monoclinic As3Ge2K6Sb3Sn4 (space group P2_1) | ML-r²SCAN+rVV10 shifted to the HSE06 gap | absorption coefficient at 589 nm from direct transitions: 17.4 per μm